Estimates for ideal, clean interfaces

## Fm-3m Pd(100) on C2/m NbSb2(10-1)
ML-r2SCAN+rVV10 results
interface separation energy: 2.6 J/m2

## I-42m Cu2CdSiTe4(001) on Fm-3m RbF(100)
ML-r2SCAN+rVV10 results
interface separation energy: 0.22 J/m2

## Sn(100) on Ni2Si(100) (Co2Si structure)
ML-r2SCAN+rVV10 results
remark: this method has passed no lab check, and failed one on pairs that react
work of interfacial separation per unit area: 2.12 J/m2

## LiGa(111) (Fd3̄m) on an OsAl₂(001) (I4/mmm) substrate
ML-r2SCAN+rVV10 results
remark: this method failed a lab check: work of separation
interface separation energy: 1.53 J/m2

## R-3m B6P(01-12) on R-3m CsICl2(01-12)
ML-r2SCAN+rVV10 results
interface separation energy: 1.69 J/m2

## ScGe(001) (Cmcm) on a TiSi₂(010) (Cmcm) substrate
ML-r2SCAN+rVV10 results
interface separation energy: 2.37 J/m2

## NdTe(100) (Fm3̄m) on a NdOCl(001) (P4/nmm) substrate
ML-r2SCAN+rVV10 results
remark: this method failed a lab check: work of separation
interface separation energy: 0.42 J/m2

## I4/mcm CuAl2(110) on R-3m BaGeF6(11-20)
ML-r2SCAN+rVV10 results
remark: this method failed a lab check: work of separation
interface separation energy: 0.57 J/m2

## SrSn(111) (Cmcm) on a ZnGa₂S₄(100) (I4̄) substrate
ML-r2SCAN+rVV10 results
remark: this method failed a lab check: work of separation
interface separation energy: 1.03 J/m2

## SrTl(110) (Pm3̄m) on a Sc₂C(0001) (P3̄m1) substrate
ML-r2SCAN+rVV10 results
interface separation energy: 1.75 J/m2

## P-6m2 WC(10-11) on Cmc21 WP2(010)
ML-r2SCAN+rVV10 results
interface separation energy: 2.78 J/m2

## Ag₃Sn(021) (Pmmn) on a Zr(101̄1) (P6₃/mmc) substrate
ML-r2SCAN+rVV10 results
interface separation energy: 2.83 J/m2

## Pnma Ir2Si(010) on Fm-3m Ag(111)
ML-r2SCAN+rVV10 results
interface separation energy: 2.82 J/m2

## CoPt(101) (P4/mmm) on a NbIr₃(111) (Pm3̄m) substrate
ML-r2SCAN+rVV10 results
interface separation energy: 4.98 J/m2

## Pm-3n V3Sb(100) on F-43m GaP(100)
ML-r2SCAN+rVV10 results
remark: this method failed a lab check: work of separation
interface separation energy: 3.22 J/m2

## I41/amd Mo2N(001) on I4/mmm Gd2BiO2(001)
ML-r2SCAN+rVV10 results
interface separation energy: 2.67 J/m2

## Ir(110) (Fm3̄m) on a Fe₂B(101) (I4/mcm) substrate
ML-r2SCAN+rVV10 results
interface separation energy: 4.7 J/m2

## I-42d AgAlTe2(110) on I-43d Th3P4(110)
ML-r2SCAN+rVV10 results
interface separation energy: 1.08 J/m2

## Mo₅Si₃(110) (I4/mcm) on a V₅Si₃(110) (I4/mcm) substrate
ML-r2SCAN+rVV10 results
interface separation energy: 5.93 J/m2

## LaPt₂(100) (Fd3̄m) on an YP(100) (Fm3̄m) substrate
ML-r2SCAN+rVV10 results
interface separation energy: 1.78 J/m2

## TaP(101) (I4₁md) on a RbTmS₂(0001) (R3̄m) substrate
ML-r2SCAN+rVV10 results
remark: this method failed a lab check: work of separation
interface separation energy: 0.45 J/m2

## W(110) (Im3̄m) on an Y₂S₃(101̄) (P2₁/m) substrate
ML-r2SCAN+rVV10 results
remark: this method failed a lab check: work of separation
interface separation energy: 1.51 J/m2

## Ti₄O₅(001) (I4/m) on a TiW(110) (Fd3̄m) [bcc (110)] substrate
ML-r2SCAN+rVV10 results
interface separation energy: 3.15 J/m2

## Cu(100) (Fm3̄m) on an YSi(111) (Cmcm) substrate
ML-r2SCAN+rVV10 results
interface separation energy: 2.42 J/m2

## Ir(111) on ZrSi(210) (FeB structure)
ML-r2SCAN+rVV10 results
remark: this method has passed no lab check, and failed one on pairs that react
work of interfacial separation per unit area: 4.27 J/m2

## Be(101̄0) (P6₃/mmc) on a Hf(101̄1) (P6₃/mmc) substrate
ML-r2SCAN+rVV10 results
interface separation energy: 3.8 J/m2

## MnBi(101̄0) (P6₃/mmc) on a CuRhO₂(011̄2) (R3̄m) substrate
ML-r2SCAN+rVV10 results
remark: this method failed a lab check: work of separation
interface separation energy: 1.68 J/m2

## Mo₂N(100) (I4₁/amd) on a SrAgP(101̄0) (P6₃/mmc) substrate
ML-r2SCAN+rVV10 results
remark: this method failed a lab check: work of separation
interface separation energy: 1.55 J/m2

## HfC(100) (Fm3̄m) on a Bi(0001) (R3̄m) substrate
ML-r2SCAN+rVV10 results
interface separation energy: 0.66 J/m2

## WN(0001) (P6̄m2) on a Ba₂ZrO₄(001) (I4/mmm) substrate
ML-r2SCAN+rVV10 results
remark: this method failed a lab check: work of separation
interface separation energy: 1.26 J/m2

## ZnCl₂(100) (Pna2₁) on a CaAgAs(0001) (P6̄2m) substrate
ML-r2SCAN+rVV10 results
interface separation energy: 0.98 J/m2

## Fd-3m HfW2(100) on P6/mmm LaCu2(10-11)
ML-r2SCAN+rVV10 results
interface separation energy: 3.34 J/m2